A fitted model's guesses for real and hypothetical materials (not calculations)

crystal  space group  system  functional  remark  result
KMg3GeAs  P4/nmm  O substituting for As, at the allowed chemical potentials that minimize its formation energy  ML-r²SCAN with HSE06 band edges  further charges may be stable  formation energy (E_F = E_g/2) 1.78 eV
Cd2ZnPuO6  R3  Mo on Zn's site, in the growth that favours it most  ML-r²SCAN with HSE06 band edges  further charges may be stable  formation energy (E_F = E_g/2) -0.53 eV
Tm3B5O12  Pmna  I on O's site, in the growth that favours it most  ML-r²SCAN with HSE06 band edges  further charges may be stable  formation energy (E_F = E_g/2) 4.77 eV
InAl2Sb3  Cc  Eu on Sb's site, in the growth that favours it most  ML-r²SCAN+rVV10 with HSE06 band edges  further charges may be stable  formation energy (E_F = E_g/2) 2.34 eV
KY2Mo4S10  P1  K self-interstitial, at the allowed chemical potentials that minimize its formation energy  ML-r²SCAN+rVV10 with HSE06 band edges  further charges may be stable  formation energy (E_F = E_g/2) 2.05 eV
RuSi  P213  Al on Si's site, in the growth that favours it most  ML-r²SCAN with HSE06 band edges  further charges may be stable  formation energy (E_F = E_g/2) 0.40 eV
sodium silicide (NaSi)  C2/c  B substituting for Si, at the allowed chemical potentials that minimize its formation energy  ML-r²SCAN with HSE06 band edges  further charges may be stable  formation energy (E_F = E_g/2) 1.92 eV
Ca3Al3SbSi2O14  P321  C in an interstitial position  an ML model of the study of a defect (r²SCAN, against HSE06's band edges)  further charges may be stable  E_f(defect) at E_F = (E_V + E_C)/2 for the most favorable chemical potentials 4.20 eV
In2S3  I41/amd  Zn on In's site, in the growth that favours it most  ML-r²SCAN with HSE06 band edges  further charges may be stable  formation energy (E_F = E_g/2) 0.92 eV
Zn3Ge2P2O12  P4322  Zn-on-Ge antisite defect  an ML model of the study of a defect (r²SCAN, against HSE06's band edges)  further charges may be stable  E_f(defect) at E_F = (E_V + E_C)/2 for the most favorable chemical potentials 2.25 eV
tantala (Ta2O5)  Cm  W substituting for Ta, at the allowed chemical potentials that minimize its formation energy  ML-r²SCAN with HSE06 band edges  further charges may be stable  formation energy (E_F = E_g/2) 0.42 eV
SrSe2F10  C2/c  F self-interstitial, at the allowed chemical potentials that minimize its formation energy  ML-r²SCAN with HSE06 band edges  further charges may be stable  formation energy (E_F = E_g/2) 0.60 eV
K2Cu3AlTe4  C222  H in an interstitial position  an ML model of the study of a defect (r²SCAN, against HSE06's band edges)  further charges may be stable  E_f(defect) at E_F = (E_V + E_C)/2 for the most favorable chemical potentials 1.40 eV
antimony(III) telluride (Sb2Te3)  R-3m  N substituting for Te, at the allowed chemical potentials that minimize its formation energy  ML-r²SCAN+rVV10 with HSE06 band edges  further charges may be stable  formation energy (E_F = E_g/2) 2.58 eV
InB3N4  Cm  Ge substituting for B  an ML model of the study of a defect (r²SCAN, against HSE06's band edges)  further charges may be stable  E_f(defect) at E_F = (E_V + E_C)/2 for the most favorable chemical potentials 1.25 eV
Sr2ZnMoO6  I4/m  Zn vacancy, in the growth that favours it most  ML-r²SCAN with HSE06 band edges  further charges may be stable  formation energy (E_F = E_g/2) 1.96 eV